These calculated values have been blurred a little, so none is exact.

If approximate r²SCAN+rVV10 is used for the PtSb(10-10)/SiO2(100) [P41212] interface (remark: this method failed a lab check: work of separation), the resulting work per unit area to separate the interface into two free surfaces is about 0.9 J/m².
We consider the As(0001)/ScN(100) interface (remark: this method failed a lab check: work of separation), for which the approximate r²SCAN+rVV10 work per unit area to separate the interface into two free surfaces is about 0.7 J/m².
System: Pm-3m MgAg(111) on R-3m Ti5Al2C3(0001); functional: approximate r²SCAN+rVV10; work per unit area to separate the interface into two free surfaces: about 2.97 J/m².
Within the approximate r²SCAN+rVV10 approximation, the work per unit area to separate the interface into two free surfaces for the As(0001)/Ti2AlC(0001) interface takes the value about 2.2 J/m².
For the work per unit area to separate the interface into two free surfaces for R-3m PtTe(0001) on Pnnm CuSe2(001), the approximate r²SCAN+rVV10 value is about 0.4 J/m².
For the cubic LaAlO3(100)/Na2S5(011) interface, approximate r²SCAN+rVV10 gives the work per unit area to separate the interface into two free surfaces as about 1.0 J/m².
Applied to the CaAg(010)/hexagonal MoS2(0001) interface (remark: this method failed a lab check: work of separation), approximate r²SCAN+rVV10 gives the work per unit area to separate the interface into two free surfaces as about 0.9 J/m².
Here the work per unit area to separate the interface into two free surfaces for the Ag2MoO4(111)/YOF(0001) interface is given by approximate r²SCAN+rVV10 as 1.1 J/m².
Turning to a RuAl(110) coating on SiC(10−10) (4H structure) (remark: this method failed its lab check), the approximate r²SCAN+rVV10 reversible work per unit area to separate the interface into two free surfaces amounts to 3.85 J/m².
The work per unit area to separate the interface into two free surfaces obtained with approximate r²SCAN+rVV10 for the HfTe3(10-1)/HfGeTe4(010) interface (remark: this method failed a lab check: work of separation) is 0.44 J/m².
Turning to the KNO3(11-20)/hexagonal MoS2(0001) interface, the approximate r²SCAN+rVV10 work per unit area to separate the interface into two free surfaces amounts to about 0.3 J/m².
In the case of bilayer ScTe3 (remark: this method failed a lab check: work of separation), the energy per unit area required to separate the layers from approximate r²SCAN+rVV10 is about 0.32 J/m².
Approximate r²SCAN+rVV10 predicts the work per unit area to separate the interface into two free surfaces for the BaHfN2(001)/SrCN2(01-12) interface to be 1.42 J/m².
With exchange and correlation described by approximate r²SCAN+rVV10, the work per unit area to separate the interface into two free surfaces for the MnO(100)/InP(110) interface is 0.33 J/m².
Estimated work per unit area to separate the interface into two free surfaces for the Sc5Si3(10-10)/NbRh3(100) interface (approximate r²SCAN+rVV10): 4.57 J/m².
Note on the Sb(0001)/Nb2B3(010) interface: work per unit area to separate the interface into two free surfaces with approximate r²SCAN+rVV10 is about 2.4 J/m².
